compound; theory; remark; work of separation [J/m²]
Cr(110) on TeO2(100) (paratellurite structure); ML-r²SCAN+rVV10; this method failed a lab check; 3.42
Pt(001) on top of MoSi2(110); ML-r²SCAN+rVV10; this method failed a lab check; 4.90
Ag(001) on Li3PO4(010) (lithiophosphate structure); ML-r²SCAN+rVV10; this method failed a lab check; 0.50
Sc(0001) on top of TiO2-terminated BaTiO3(001); ML-r²SCAN+rVV10; this method failed a lab check; 3.49